Estimates, from a fitted model

For each compound: ML-estimated energy gap [electronvolts]; ML-estimated average atomic volume [Å³/atom]; ML-estimated polycrystalline bulk modulus [GPa]
triclinic PtSi2.98Ge0.02As2 (P1) | 0.8, 18.40, 120
cubic O20Y12Zr (I23) | 5.9, 14.42, 152
Nb3O15Pm2RbSe2 | 3.6, 14.93, 68
KLaSe4Si | 2.9, 29.0, 23.3
Cs2Mo3O12Se | 3.1, 16.36, 38.7
Fe0.67S0.06Se1.94 | 0.9, 21.0, 45.6
Zn0.95Mn0.05SiN2 | 4.2, 10.46, 212
Al2GeNa2Se6 | 2.8, 26.4, 22.3